* GaAlSe3 (space group Pnma), (001) surface: ML-r2SCAN+rVV10 VBM depth below vacuum 6.21 eV